Neural-network predictions for possibly hypothetical materials.

Calculations on Ba3Ag on amorphous Al2O3 with ML-DFT (r2SCAN) (remark: a learned potential made the glass; this method failed a lab check) yield an effective work function of 3.26 eV. With ML-HSE06 with spin-orbit coupling where it matters, over all directions, we obtain for Fe4Ti3O12 (P1) an effective mass of electrons of 8.7 m₀. With ML-DFT (r2SCAN), we obtain for a (110)-oriented CuCo2Se4 surface (I-42d) a surface energy γ of 0.56 J m-2. With ML-r2SCAN+U+rVV10 on a learned potential's paths, we obtain for Li migration by the vacancy mechanism in Fr2LiCoCl6 (Immm) (charge: 1, path: the easiest) an activation energy for migration of 0.84 eV. Calculations on a (115)-oriented RbLi(NO3)2 surface (P-4m2) with an ML model of the study of adsorption in HSE06+D4 (starting from r2SCAN's structures) yield a HSE06-D4 adsorption energy of H2O of -0.89 eV. With ML-GW (G0W0@r2SCAN), we obtain for Si3ZrO8 (P-1) a predicted band gap Eg of 8.04 eV. With ML-r2SCAN with HSE06 band edges, we obtain for Fe_Hf in ordered Hf0.75Zr0.25O2 (P1) (remark: further charges may be stable) a (0/1-) thermodynamic transition level above the valence band edge of 1.20 eV. With ML-r2SCAN+rVV10, we obtain for C4H11Br2N (Pnma) a predicted band gap Eg of 4.44 eV.